ML-r²SCAN+rVV10 predicts that amorphous Al37As7Nb56 (remark: a learned potential made the glass) has a density of 6.39 g/cm³.
ML-r²SCAN with HSE06 band edges gives a K substitutional on Ba (KBa) in rhombohedral ordered Ba1.5Sr0.5ZnWO6 [R3m] (remark: further charges may be stable) an acceptor ionization energy (1−/0) of 0.77 eV.